ML-r2SCAN meta-GGA gives Y2Cu6RhAu7 [P4/mmm] an energy of formation of -0.3 eV per atom.